Formula  Space group  System  Functional  Remark  Result
film of Pnma GeS(100) on Pbcn Rh$_{2}$O$_{3}$(010)  -  -  ML-r²SCAN+rVV10 with HSE06 band edges  -  E$_{v}$(film) - E$_{v}$(substrate) 0.52 eV
Zn$_{2}$Ta$_{5}$GeB$_{2}$  P4/mbm, No. 127  Ge_Zn + Zn_Ge antisite pair, charge: 0  ML-r2SCAN meta-GGA  -  close anti-site pair energy 1.02 eV
LiTi2(AsO4)3  C2/m  -  ML-HSE06 hybrid DFT  -  optical dielectric constant 3.55
Y4PdPSe2  Pm  -  ML-r2SCAN meta-GGA  -  predicted VBM–CBM gap 0.00 eV
Ti$_{3}$GeO$_{8}$  P$\bar{4}$m2, No. 115  (112)-oriented surface  ML-r²SCAN+U+rVV10  -  ionization potential (IP) 7.71 eV
PbHf$_{7}$O$_{15}$  P2$_{1}$, No. 4  -  ML-r²SCANh  without LO-TO splitting  maximum zone-center phonon frequency (no LO-TO splitting) 818 cm⁻¹
CaTh$_{2}$As$_{3}$  P$\bar{3}$1m, No. 162  -  ML-r²SCAN+rVV10  -  bulk elastic modulus 79 GPa
Si$_{0.77}$Sr$_{0.23}$O$_{1.77}$ glass  -  -  an ML model of a learned potential  -  density 2.77 g/cm³